Output of a DFT surrogate for possibly hypothetical materials:

Formula; Symmetry; Theory; Bandwidth of hyperbolic dispersion [eV]
LaIn₆Ir₂Pt₂; I-42m, tetragonal; ML-r2SCAN; 0.000
Ti₃VIr₂; P-3m1, trigonal; ML-r2SCAN; 0.000